formula  symmetry  theory  Abbe value
SrCaTi2O6  Pmn2_1  ML-r2SCAN shifted to the HSE06 gap  18.7
C13H22B2N2Mg  P-1  ML-r2SCAN+rVV10 shifted to the HSE06 gap  28.7